{"compound": "monoclinic MgAl2Si10O24", "space_group": "Cm", "method": "ML-r²SCAN", "G [GPa]": 25.9}
{"compound": "tetragonal Y5AsS4", "space_group": "I4/mmm", "method": "ML-r²SCAN", "ρ(300 K) [μΩ-cm]": 27.0}